Neural-network predictions for materials that may not exist (not calculations):

[ML-r²SCAN+rVV10] Li₂N₂BrCl (Pmm2): mean electron effective mass = 0.92 m_e
[ML-r²SCAN+D3] amorphous Ge22Te78 (remark: a learned potential made the glass): formation energy = 0.08 eV/atom
[ML-DFT (r2SCAN)] NaPSO5 (Imm2): hole mass = 4.1 m_e
[ML-hybrid DFT (HSE06)] AgCrF₆ (Pnma): estimated band gap = 2.07 eV
[ML-DFT (r2SCAN)] La₃Rh₄ (R3̄): plasma frequency = 2.24 eV
[ML-r²SCAN+rVV10 with HSE06 band edges] SiC(110) [F4̄3m] covered by trigonal La₂O₃(0001): valence offset (film less substrate) = -1.80 eV
[ML-HSE06+D3] Ge₃As₂Se₆ (R3̄m): estimated band gap = 0.52 eV
[ML-r²SCAN+rVV10] single-layer ZrS₂ supported on V(110): unrelaxed work of separation = 3.41 J/m²
[an ML model of a dielectric-dependent hybrid + SOC] PbSnO₃/BiScO₃ heterostructure on a (001) SrTiO₃ substrate (remark: this method failed a lab check): electron barrier from the first layer into the second = 0.71 eV
[ML-r²SCAN+rVV10 with HSE06 band edges] tetragonal TaP(103)/rhombohedral B₆P(011̄2) (remark: this method failed a lab check): electron barrier = 1.24 eV
[ML-r²SCAN+rVV10 with HSE06 band edges] Cmcm BaPd(010) on P213 RuSi(100) (remark: this method failed a lab check): electron barrier = 0.43 eV
[ML-DFT (r2SCAN)] Mg₂IrSi₉ (P4/mmm): formation energy = 0.02 eV/atom
[ML-r²SCAN+rVV10] CsNiGe₂Te₆ (P312): plasma frequency = 1.31 eV
[ML-r²SCAN+rVV10] bismuth (R3̄m), dilute Sn solute: heat of solution from its element = 0.24 eV
[ML-DFT (r2SCAN)] amorphous 47.9Ta₂O₅–23.1Al₂O₃–29.1MgO (mol%) (remark: a learned potential made the glass): formation energy = -2.99 eV/atom
[ML-r²SCAN+rVV10] Mo₂Rh (P3̄m1), (112̄0) slab: work function = 4.64 eV
[ML-r²SCAN with HSE06 band edges] Li5TaO5 (C2/m), N on O's site, in the growth that favours it most (remark: further charges may be stable): formation energy with Fermi level in mid gap = 1.02 eV
[ML-DFT (r2SCAN)] Sr₂InSbS₆ (P2₁/c): hole mass = 1.48 m_e
[ML-DFT (r2SCAN)] Cu₁₁Ni₇Si₂ (Cm), (223̄) slab: surface energy = 1.80 J/m2
[ML-r²SCAN and HSE06] YbBi₂O₄F (P4/mmm): static dielectric constant = 24.9
[ML-DFT (r2SCAN)] TbTa₆Se₈ (R3̄), (101̄1) slab: work function = 4.04 eV
[ML-DFT (r2SCAN)] LiTi₅Se₅ (C2/m), neutral Ti vacancy (V_Ti), at the Ti-rich extreme: formation energy = 0.86 eV
[ML-r²SCAN+U+rVV10] Li₂WCl₂Br₄ (Pca2₁): formation energy = -1.25 eV/atom
[ML-r²SCAN+rVV10] Pb(001) on TiO2(101) (rutile structure) (remark: this method failed a lab check): work of separation = 0.45 J/m²
[ML-DFT (r2SCAN)] TiIr/Si(001) interface, with segregated Ge: interface energy = 0.67 J/m²
[ML-DFT (r2SCAN)] Cr (Im-3m), dilute Hf solute: heat of solution from its element = 1.44 eV
[ML-DFT (r2SCAN)] HfTa2Ir9 (P4/mmm): plasma frequency = 5.13 eV
[ML-r²SCAN+rVV10] monolayer Bi2Se3 on TiSe2: unrelaxed work of separation = 0.25 J/m²
[ML-r²SCAN with hybrid band edges] amorphous P0.8Sc0.2O2.3 on monolayer MoTe2 (remark: a learned potential made the glass; this method failed a lab check): electron barrier = 2.31 eV
[ML-DFT (r2SCAN)] Ta₃SnPt₂N₂ (R3̄m): formation energy = -0.74 eV/atom
[ML-DFT (r2SCAN)] Al₂ZnTe₄ (I4): shear modulus = 19.6 GPa
[ML-r²SCAN+rVV10] BiAsS₄ (P1̄), at T = 300 K: isotopically pure lattice thermal conductivity = 0.88 W/(m K)